These calculated values have been blurred a little, so none is exact.

We consider the interface between Cu and HfO$_{2}$ (remark: a learned potential made the glass), for which the approximate DFT-r2SCAN unrelaxed work of separation is 1.84 J/m².
For the interface between Al$_{3}$Ir and ZrO$_{2}$ (remark: a learned potential made the glass), approximate DFT-r2SCAN gives the unrelaxed work of separation as about 2.30 J/m².
For crystalline CuPt on amorphous ZrO2 with 4.5 O/nm² between them (remark: a learned potential made the glass), the unrelaxed work of separation at the approximate DFT-r2SCAN level of theory is about 2.60 J/m².
Note on monolayer Bi2Se3 on CoSi2(110) (remark: the sheet didn't stay whole): unrelaxed work of separation with approximate r²SCAN+rVV10 is 1.4 J/m².
According to approximate r²SCAN+rVV10, the unrelaxed work of separation for the 1L PtSe$_{2}$/Ta$_{2}$Se interface equals 0.04 J/m².
For reference, the approximate r²SCAN+rVV10 unrelaxed work of separation for the 1L GaTe/MoSi$_{2}$(110) interface is 0.65 J/m².
In the approximate DFT-r2SCAN description of Zr3Pt on amorphous ZrO2 (remark: a learned potential made the glass), the unrelaxed work of separation is 3.48 J/m².
Next is the interface between Pt$_{3}$W and HfO$_{2}$ (remark: a learned potential made the glass), where approximate DFT-r2SCAN puts the unrelaxed work of separation at 1.7 J/m².
Here the unrelaxed work of separation for the interface between crystalline Ti$_{3}$HfN$_{4}$ and ZrO$_{2}$, with 4.5 interfacial O atoms per nm² (remark: a learned potential made the glass) is given by approximate DFT-r2SCAN as 4.56 J/m².
Applied to the 1L antimonene/NbSe$_{2}$ interface, approximate r²SCAN+rVV10 gives the unrelaxed work of separation as 0.43 J/m².
If you need the unrelaxed work of separation for largely disordered Pb on amorphous HfO2 with 7 O/nm² between them (remark: a learned potential made the glass), approximate DFT-r2SCAN gives about 3.2 J/m².
The table lists the approximate DFT-r2SCAN unrelaxed work of separation for the interface between IrTc and Al$_{2}$O$_{3}$ (remark: a learned potential made the glass) as 1.73 J/m².
